Estimated by a model fitted to DFT

monoclinic NbSe3 (001)/rhombohedral Ba2NF (0001) junction
functional: ML-predicted r²SCAN+rVV10
remark: this method failed a lab check: work of separation
work of separation per unit area: 0.6 J m⁻²

Al (111) on PbWO4 (101)
functional: ML-predicted r²SCAN+rVV10
remark: this method failed a lab check: a work of adhesion's change between two substrates
interface separation energy: 0.7 J m⁻²

CsCl-type HoHg (110)/L12 VRh3 (100) junction
functional: ML-predicted r²SCAN+rVV10
work of separation per unit area: 3.7 J m⁻²

P4/mbm Nb3Si2(111) on Pm-3m TbHg(100)
functional: ML-predicted r²SCAN+rVV10
work of separation per unit area: 3.1 J m⁻²

hexagonal Ru (0001)/rhombohedral Tl2O (0001) junction
functional: ML-predicted r²SCAN+rVV10
remark: this method failed a lab check: work of separation
work of separation per unit area: 1.6 J m⁻²

TaN (11-20) (P-6m2)/CsCl-type LiTl (110) junction
functional: ML-predicted r²SCAN+rVV10
work of separation per unit area: 2.5 J m⁻²

P21/c As2Se3(010) on R-3m KTbS2(10-14)
functional: ML-predicted r²SCAN+rVV10
work of separation per unit area: 0.3 J m⁻²

hexagonal Ti5Si3 (10-10)/cubic HfRu (110) junction
functional: ML-predicted r²SCAN+rVV10
work of separation per unit area: 4 J m⁻²

Fm-3m TaN(100) on P-62m Pd2Ge(10-10)
functional: ML-predicted r²SCAN+rVV10
work of separation per unit area: 2.4 J m⁻²

FeB-type ZrGe (001)/L12 NbRh3 (110) junction
functional: ML-predicted r²SCAN+rVV10
work of separation per unit area: 3.7 J m⁻²

tetragonal TiAl (001)/cubic BAs (111)A junction
functional: ML-predicted r²SCAN+rVV10
remark: this method failed a lab check: work of separation
work of separation per unit area: 4.1 J m⁻²

Fm-3m SnTe(100) on Pnnm CaBr2(010)
functional: ML-predicted r²SCAN+rVV10
work of separation per unit area: 0.3 J m⁻²

tetragonal Ba3SiO5 (112)/orthorhombic Ca2Si (011) junction
functional: ML-predicted r²SCAN+rVV10
work of separation per unit area: 1.6 J m⁻²

L21 Co2FeAl (110)/AlB2-type YSi2 (11-20) junction
functional: ML-predicted r²SCAN+rVV10
work of separation per unit area: 3 J m⁻²

Pt (001) on Na2O (110)
functional: ML-predicted r²SCAN+rVV10
remark: this method failed a lab check: a work of adhesion's change between two substrates
interface separation energy: 1.8 J m⁻²

hexagonal ScTe (10-10)/tetragonal MnAl (001) junction
functional: ML-predicted r²SCAN+rVV10
work of separation per unit area: 1.1 J m⁻²

tetragonal InGaAs2 (100) [zincblende (110)]/cubic CdS (110) junction
functional: ML-predicted r²SCAN+rVV10
work of separation per unit area: 1.3 J m⁻²

monoclinic ScTaO4 (110)/rhombohedral Ca2AsI (10-14) junction
functional: ML-predicted r²SCAN+rVV10
work of separation per unit area: 0.9 J m⁻²

tetragonal TaMoN (001)/hexagonal NbAu2 (10-11) junction
functional: ML-predicted r²SCAN+rVV10
work of separation per unit area: 2.1 J m⁻²

cubic Pd3Sn (100)/β-BeO2H2 (011) junction
functional: ML-predicted r²SCAN+rVV10
remark: this method failed a lab check: work of separation
work of separation per unit area: 0.6 J m⁻²

hexagonal Ti (0001)/tetragonal Bi2O2Se (112) junction
functional: ML-predicted r²SCAN+rVV10
remark: this method failed a lab check: work of separation
work of separation per unit area: 4.6 J m⁻²

Ti(0001) on Li2O(110) (antifluorite structure)
functional: ML-predicted r²SCAN+rVV10
remark: this method failed a lab check: a work of adhesion's change between two substrates
interface separation energy: 2.2 J m⁻²

hexagonal BeO (10-10)/orthorhombic Ag2GeO3 (010) junction
functional: ML-predicted r²SCAN+rVV10
work of separation per unit area: 1.3 J m⁻²

L12 CuAu3 (111)/trigonal Tm2O2S (0001) junction
functional: ML-predicted r²SCAN+rVV10
remark: this method failed a lab check: work of separation
work of separation per unit area: 1 J m⁻²

tetragonal TiGa3 (101)/orthorhombic BeSiN2 (010) junction
functional: ML-predicted r²SCAN+rVV10
remark: this method failed a lab check: work of separation
work of separation per unit area: 1.8 J m⁻²

C40 NbGe2 (10-10)/tetragonal Ca4Sb2O (001) junction
functional: ML-predicted r²SCAN+rVV10
remark: this method failed a lab check: work of separation
work of separation per unit area: 1.2 J m⁻²

GaSe (0001) (P63/mmc)/rosiaite-type PbSb2O6 (10-11) junction
functional: ML-predicted r²SCAN+rVV10
work of separation per unit area: 0.3 J m⁻²

α-V2C (010)/tetragonal Co2B (101) junction
functional: ML-predicted r²SCAN+rVV10
work of separation per unit area: 5 J m⁻²

Pd(111) on Na2O(111) (antifluorite structure)
functional: ML-predicted r²SCAN+rVV10
remark: this method failed a lab check: a work of adhesion's change between two substrates
interface separation energy: 0.8 J m⁻²

trigonal IrGe4 (10-11)/cubic YH2 (110) junction
functional: ML-predicted r²SCAN+rVV10
work of separation per unit area: 1.7 J m⁻²

I4/mcm Mo2B(001) on I4/mcm Ta2Ni(211)
functional: ML-predicted r²SCAN+rVV10
work of separation per unit area: 5.5 J m⁻²

P63/mmc Ti(10-10) on R-3m PtCoO2(0001)
functional: ML-predicted r²SCAN+rVV10
work of separation per unit area: 7.8 J m⁻²